Properties predicted by machine learning for known or invented materials

[ML-r²SCAN on a learned potential's paths] O11Ta2Te2 (space group No. 44), interstitial oxygen diffusion, ion charge: 1, path: the easiest: diffusion energy barrier = 1.44 eV
[ML-r²SCAN+rVV10 with HSE06 band edges] tetragonal Zr9S2(001)/tetragonal AlGaAs2(100) [zincblende (110)] interface (remark: this method failed a lab check): Ec − EF at the interface = 0.85 eV
[ML-r²SCAN] barium cadmium tungsten oxide Ba2CdWO6 (space group No. 225): K0 = 136 GPa
[ML-PBEsol+U] As2FeO4 (space group No. 135) (remark: without LO-TO splitting): highest phonon wavenumber at q = 0 (without LO–TO splitting) = 789 cm-1